Estimates for ideal, clean interfaces

Fm-3m CaO(100) on P41212 SiO2(001) / surrogate r2SCAN+rVV10 / work of separation 2.6 J/m²
TiO2(101) [I41/amd]/GeS(100) [Pnma] interface / surrogate r2SCAN+rVV10 / work of separation 0.3 J/m²
Al(100) [Fm-3m]/AuI(001) [P42/ncm] interface / surrogate r2SCAN+rVV10 (remark: this method failed a lab check: work of separation) / work of separation 0.3 J/m²
Bi2SiO5(110) [Cmc21]/AlP(110) [F-43m] interface / surrogate r2SCAN+rVV10 / work of separation 1.9 J/m²